Crystal & Space group & System & Functional & Remark & Result \\
\hline
Li$_{4}$GeO$_{4}$ & Cmcm & Cr$_{Li}$ center & ML-HSE06 & further charges may be stable & (1-/0) charge transition level above the VBM 5.44 eV \\
PrYCo$_{4}$ & F-43m & (331) facet & ML-r2SCAN & - & surface energy σ 1.29 J/m^2 \\
non-crystalline S$_{40}$Se$_{29}$Zn$_{31}$ & - & - & ML-r2SCAN with HSE06's shift & a learned potential made the glass; this method failed a lab check & predicted Tauc optical gap 2.01 eV \\
non-crystalline Pb$_{0.84}$Si$_{0.16}$O$_{1.16}$ & - & - & ML-r2SCAN with HSE06's shift & a learned potential made the glass; this method failed a lab check & predicted Tauc optical gap 2.94 eV \\
In$_{2}$Si & C2/m & - & ML-r2SCAN & - & formation energy from the elements 0.09 eV atom⁻¹ \\
ZnGa$_{4}$S$_{7}$ & Pmn2$_{1}$ & - & ML-HSE06 & - & predicted band gap 3.40 eV \\
non-crystalline As$_{13}$Se$_{73}$Te$_{14}$ & - & - & ML-r2SCAN+D3 & a learned potential made the glass & predicted electronic band gap ignoring tail states 1.35 eV \\
HfAl/SiO$_{2}$ stack & - & - & ML-r2SCAN & a learned potential made the glass & unrelaxed W$_{ad}$ 1.71 J/m^2 \\
Ge$_{16}$Sb$_{4}$Te$_{4}$As$_{3}$PSe$_{12}$ & P2$_{1}$/c & - & ML-r2SCAN & - & electron band mass 0.33 m_0 \\
CsLiYCl$_{5}$ & C2/c & - & ML-r2SCAN+rVV10 & - & hole effective mass 5.4 m_0 \\
Sr$_{6}$Te$_{5}$S & C2/m & - & ML-r2SCAN and r2SCAN+rVV10 & - & static ε$_{r}$ 10.8 \\
Sc6CuZn3 & P21/m & (103) surface & ML-r2SCAN & - & electron work function 3.55 eV \\
CdZnTe$_{2}$(100) (P-4m2) [zincblende (110)] on top of MoO$_{2}$(010) (P2$_{1}$/c) & - & - & ML-r2SCAN+rVV10 & this method failed a lab check & interface separation energy 0.50 J/m^2 \\
La$_{2}$Ta$_{12}$O$_{33}$ & Cmmm & La–Ta antisite pair, charge: 0 & ML-r2SCAN & - & antisite pair formation energy (nearby sites) 3.87 eV \\
Li$_{3}$Sc$_{8}$Ga$_{4}$Au$_{3}$ & Cmmm & (110) facet & ML-r2SCAN & - & surface energy σ 1.24 J/m^2 \\
Co$_{3}$FeS$_{4}$ & P-43m & (111) facet & an ML model of the study of adsorption in HSE06+D4 (starting from r2SCAN's structures) & - & E$_{ads}$ of CO (HSE06+D4) -1.31 eV \\
non-crystalline In$_{45}$Sb$_{27}$Se$_{28}$ & - & - & ML-r2SCAN+rVV10 & a learned potential made the glass & modulus of elasticity in tension 37.5 GPa \\
CdAu$_{2}$GeTeSe$_{3}$ & Cm & - & ML-HSE06 & - & predicted band gap 0.33 eV \\
NiP2O6 & P-31m & - & ML-r2SCAN+U & - & electron band mass 13.2 m_0 \\
non-crystalline Zn$_{0.38}$Ti$_{0.35}$W$_{0.27}$O$_{1.89}$ & - & - & ML-r2SCAN+rVV10 & a learned potential made the glass & modulus of elasticity in tension 73 GPa \\
Zr6Ag2HgGeSe14 & I-4 & - & ML-HSE06 & - & predicted band gap 0.70 eV \\
Zr$_{15}$Si$_{2}$Sb$_{3}$ & P4/mmm & - & ML-r2SCAN+rVV10 & - & predicted band gap 0.00 eV \\
non-crystalline In$_{0.5}$Hf$_{0.33}$Zr$_{0.17}$O$_{1.75}$ & - & - & ML-r2SCAN+rVV10 & a learned potential made the glass & modulus of elasticity in tension 122 GPa \\
In(101)/PdCoO$_{2}$(01−12) interface & - & - & ML-r2SCAN+rVV10 & this method failed a lab check & work of interfacial separation per unit area 1.65 J/m^2 \\
ZrMoO5 & P4/nmm & - & ML-HSE06 & - & predicted band gap 3.33 eV \\
Rh$_{2}$ErSi$_{3}$ & P6/mmm & - & ML-r2SCAN & - & bulk modulus 166 GPa \\
Fe$_{12}$BiSb$_{3}$O$_{24}$ & P2$_{1}$2$_{1}$2$_{1}$ & - & ML-r2SCAN+U & without LO-TO splitting & top zone-centre optical mode 788 cm^-1 \\
Ba$_{2}$TiSe$_{4}$ & P2$_{1}$/m & (001) facet, from the bulk band edges & ML-HSE06 & - & E$_{vac}$ − E$_{VBM}$ 4.61 eV \\
EuV(PO$_{4}$)$_{2}$ & C2/m & neutral v$_{O}$ center, O-rich limit & ML-r2SCAN & - & formation enthalpy 3.64 eV \\
1L WSSe (S side down) contacted by Rh(111) & - & - & ML-r2SCAN+rVV10 & - & work per unit area to rigidly separate the interface 1.43 J/m^2 \\
CaPd4Al & Cmmm & - & ML-r2SCAN & - & bare plasma frequency ω$_{pl}$ 4.92 eV \\
LaV$_{3}$O$_{6}$ & P2$_{1}$/c & - & ML-r2SCAN+U and HSE06 & - & static ε$_{r}$ 19.7 \\